Machine-learning estimates, not calculations

At the estimated r2SCAN+rVV10 level, I4/m Ba2CaWO6(112) on Pm-3m UO3(110) shows a separation work of 2 J m⁻². According to estimated r2SCAN+rVV10, P-6m2 WC(11-20) on Pm-3m ScPd3(111) has a separation work of 4.2 J m⁻². At the estimated r2SCAN+rVV10 level, a cubic ScAl3(111)/cubic YB6(111) stack shows a separation work of 3 J m⁻². At the estimated r2SCAN+rVV10 level, Pnma MoGe2(100) on Pm-3m YMg(100) shows a separation work of 3.1 J m⁻². According to estimated r2SCAN+rVV10, a tetragonal Ta2Se(001)/tetragonal PdHg(101) stack has a separation work of 0.8 J m⁻². At the estimated r2SCAN+rVV10 level, a hexagonal WN(0001)/hexagonal NbAu2(10-11) stack shows a separation work of 4.7 J m⁻². At the estimated r2SCAN+rVV10 level, a PbFCl-type NdOCl(001)/orthorhombic SrBi2Ta2O9(100) stack shows a separation work of 0.8 J m⁻². At the estimated r2SCAN+rVV10 level, an orthorhombic Y3TaO7(110)/orthorhombic Cu2CdGeS4(010) stack shows a separation work of 1 J m⁻². At the estimated r2SCAN+rVV10 level, a tetragonal BaO2(001)/tetragonal BiOF(001) stack shows a separation work of 0.8 J m⁻². According to estimated r2SCAN+rVV10, Ru(0001) bonded to TiO2(101) (rutile structure) (remark: this method failed a lab check: a work of adhesion's change between two substrates) has an ideal work of separation (W_sep) of 1.7 J m⁻². According to estimated r2SCAN+rVV10, a cubic BaZrO3(110)/cubic CdF2(110) stack has a separation work of 1.6 J m⁻². According to estimated r2SCAN+rVV10, a cubic AlP(100)/antiperovskite K3OI(100) stack has a separation work of 2.4 J m⁻².